Estimates from a network trained on simulations for known or invented materials (not first-principles results)

We ran ML-r2SCAN meta-GGA on Y4Rh2Zn (103) in #123 and found that its surface energy is 1.13 J/m2.
We ran ML-r²SCAN+rVV10 on Hf5Co2Ge2As6I2 in #160 and found that its estimated band gap is 0.00 eV.
We ran ML-r²SCAN+rVV10 with HSE06 band edges on the orthorhombic BaMgF4(010)/cubic La2Zr2O7(110) heterojunction, coincidence cell 2 and found that its valence offset (film less substrate) is -3.20 eV.
When SrBiO2F (100) in #107 is calculated with ML-r²SCAN+rVV10, the surface energy is 0.64 J/m2.
We ran ML-r²SCAN with HSE06 band edges on HfGe2 on 3C-SiC(110) (remark: this method failed a lab check) and found that its electron barrier is 0.58 eV.
When the (001) surface of GaAlP2 in P-4m2 (from the bulk band edges) is calculated with ML-HSE06 hybrid DFT, the ionization energy is 5.55 eV.
We ran an ML model of a learned potential on amorphous As30Sb14Te56 and found that its density is 5.65 g/cm³.
When RbAuI4 in #15 is calculated with ML-r²SCAN+rVV10, the shear modulus is 5.0 GPa.
We ran ML-r2SCAN meta-GGA on mercury(II) tungstate in #15 (remark: without LO-TO splitting) and found that its top optical phonon is 925 cm-1.
We ran ML-r²SCAN with hybrid band edges on the amorphous Al0.5Zr0.5O0.7N0.7/SiGe insulator-semiconductor interface (remark: a learned potential made the glass; this method failed a lab check) and found that its electron barrier is 1.05 eV.
We ran ML-r²SCAN+rVV10 on MnCr7Si8Te32 in #12 (remark: without LO-TO splitting) and found that its top optical phonon is 413 cm-1.
We ran ML-r2SCAN meta-GGA on amorphous 76.1HfO2–13.6Ta2O5–10.2TiO2 (mol%) (remark: a learned potential made the glass) and found that its static dielectric constant is 19.6.